Surrogate-model predictions

compound; theory; remark; result
film of Zr3GeO8 (101) (I-42m) on Ag2GeS3 (100) (Cmc2_1); ML-r2SCAN+rVV10; -; work per unit area to separate the interface into two free surfaces 0.75 J m⁻²
film of Fe (110) (Im-3m) on Nb3S4 (11-20) (P6_3/m); ML-r2SCAN+rVV10; -; work per unit area to separate the interface into two free surfaces 2.07 J m⁻²
Au (111)/scheelite-structured SrMoO4 (112) stack; ML-r2SCAN+rVV10; this method failed a lab check: a work of adhesion's change between two substrates; reversible work per unit area to separate the interface into two free surfaces 0.53 J m⁻²
film of YbHg (110) (Pm-3m) on TlF (100) (Pbcm); ML-r2SCAN+rVV10; this method failed a lab check: work of separation; work per unit area to separate the interface into two free surfaces 0.8 J m⁻²
film of NiSi2 (111) (Fm-3m) on GaSe (0001) (P6_3/mmc); ML-r2SCAN+rVV10; this method failed a lab check: work of separation; work per unit area to separate the interface into two free surfaces 0.33 J m⁻²
film of BaPd (010) (Cmcm) on Cu15Si4 (110) (I-43d); ML-r2SCAN+rVV10; -; work per unit area to separate the interface into two free surfaces 1.87 J m⁻²
film of LiZn (100) (Fd-3m) on Nb (110) (Im-3m); ML-r2SCAN+rVV10; -; work per unit area to separate the interface into two free surfaces 2.33 J m⁻²
Fm-3m TbTe(100) on F-43m NbRuSb(100); ML-r2SCAN+rVV10; this method failed a lab check: work of separation; work per unit area to separate the interface into two free surfaces 1.69 J m⁻²
film of ZrW2 (100) (Fd-3m) on Pt2Ge (10-10) (P-62m); ML-r2SCAN+rVV10; -; work per unit area to separate the interface into two free surfaces 5.21 J m⁻²
film of RuO2 (100) (P4_2/mnm) on RuSb2 (110) (Pnnm); ML-r2SCAN+rVV10; this method failed a lab check: work of separation; work per unit area to separate the interface into two free surfaces 1.9 J m⁻²
film of Mg2SiO4 (101) (Pnma) on YCuO2 (11-20) (P6_3/mmc); ML-r2SCAN+rVV10; -; work per unit area to separate the interface into two free surfaces 2.07 J m⁻²
film of Ni3B (010) (Pnma) on HgF2 (111) (Fm-3m); ML-r2SCAN+rVV10; this method failed a lab check: work of separation; work per unit area to separate the interface into two free surfaces 2.26 J m⁻²
P63/mmc GaSe(0001) on P213 FeSi(100); ML-r2SCAN+rVV10; -; work per unit area to separate the interface into two free surfaces 0.82 J m⁻²
film of Zr3Al3C5 (0001) (P6_3/mmc) on MgAl2C2 (0001) (P-3m1); ML-r2SCAN+rVV10; this method failed a lab check: work of separation; work per unit area to separate the interface into two free surfaces 3.25 J m⁻²
film of Ni2In3 (10-10) (P-3m1) on Pt2Ge (10-11) (P-62m); ML-r2SCAN+rVV10; -; work per unit area to separate the interface into two free surfaces 2.76 J m⁻²
film of PtIn2 (110) (Fm-3m) on NiSi2 (110) (Fm-3m); ML-r2SCAN+rVV10; -; work per unit area to separate the interface into two free surfaces 2.01 J m⁻²